Surrogate-model predictions

| Formula | Method | Remark | Work of separation [J/m^2] |
|---|---|---|---|
| Ta(110) on ScPO4(100) (zircon structure) | estimated r2SCAN+rVV10 | this method failed a lab check: a work of adhesion's change between two substrates | 1.17 |
| I4/mmm TiGa3(001) on P63/mmc Nb2GaC(0001) | estimated r2SCAN+rVV10 | - | 4.44 |
| Fm-3m Pt(110) deposited on Im-3m K(111) | estimated r2SCAN+rVV10 | - | 2.05 |
| Pm-3n V3Ge(110) deposited on P6/mmm YCu5(11-21) | estimated r2SCAN+rVV10 | - | 3.55 |
| P63/m Nb3S4(10-10) on F-43m BeS(100) | estimated r2SCAN+rVV10 | this method failed a lab check: work of separation | 1.33 |
| interface between Ga(010) and LiNbO3(11−20) | estimated r2SCAN+rVV10 | this method failed a lab check: a work of adhesion's change between two substrates | 0.75 |
| Fm-3m DyH2(111) deposited on Pnma SrCaGe(101) | estimated r2SCAN+rVV10 | this method failed a lab check: work of separation | 1.01 |
| P6222 NbSi2(0001) deposited on P-3m1 MgI2(0001) | estimated r2SCAN+rVV10 | this method failed a lab check: work of separation | 0.41 |
| P-3m1 PtS2(0001) on F-43m CdTe(111)B | estimated r2SCAN+rVV10 | - | 0.3 |
| Fm-3m Pb(100) on R-3m BaTiF6(10-10) | estimated r2SCAN+rVV10 | this method failed a lab check: work of separation | 0.24 |
| R-3c Zr3O(0001) deposited on Pm-3m Ni3Si(111) | estimated r2SCAN+rVV10 | - | 4.59 |
| Pm-3m LuMg(100) deposited on Pm-3m HoHg(110) | estimated r2SCAN+rVV10 | - | 2.28 |
| P63/mmc Ru(0001) deposited on R-3m Bi(01-12) | estimated r2SCAN+rVV10 | - | 2.68 |
| Cmcm LaRh(010) deposited on P63/mmc MnBi(10-10) | estimated r2SCAN+rVV10 | - | 1.51 |
| P63/m Nb3Te4(10-10) deposited on P63/mmc Ti3SiC2(0001) | estimated r2SCAN+rVV10 | - | 2.52 |
| Cmcm ZrGe2(001) deposited on P63/mmc Cd(10-10) | estimated r2SCAN+rVV10 | - | 1.42 |
| P-3m1 Ta2C(0001) deposited on P63mc BeO(0001)A | estimated r2SCAN+rVV10 | this method failed a lab check: work of separation | 3.18 |
| Pm-3m TmMg(100) on Pnma Rb2ZnCl4(001) | estimated r2SCAN+rVV10 | this method failed a lab check: work of separation | 0.58 |
| Pm-3m BaMoO3(110) on Pbam Bi2Al4O9(100) | estimated r2SCAN+rVV10 | this method failed a lab check: work of separation | 1.25 |
| I4/mmm MoSi2(110) deposited on Pm-3m TiIr3(100) | estimated r2SCAN+rVV10 | - | 5.32 |
| Pm-3m MgAu(111) deposited on P-3m1 AgScSe2(0001) | estimated r2SCAN+rVV10 | this method failed a lab check: work of separation | 1.75 |
| Fm-3m Li2S(111) deposited on P-3m1 La2O2S(0001) | estimated r2SCAN+rVV10 | - | 1.32 |
| Fm-3m MgS(100) deposited on R-3m B6O(01-12) | estimated r2SCAN+rVV10 | - | 1.59 |
| P6/mmm TaB2(10-11) deposited on Fm-3m ZrO2(110) | estimated r2SCAN+rVV10 | this method failed a lab check: work of separation | 1.69 |